Y(NH₃)Cl₃ (101) surface (#2) by ML-r²SCAN -> ionization potential (IP) 7.72 eV
Mo₂Al₂Se₉ (111̄) surface (#5) by ML-r²SCAN -> ionization potential (IP) 5.58 eV
rubidium pentahydrogen bis(phosphate) (#15), (111̄) surface plane by ML-r²SCAN -> ionization potential (IP) 7.49 eV
caesium niobate (221) surface (#62) by ML-r2SCAN+rVV10 -> ionization potential (IP) 5.94 eV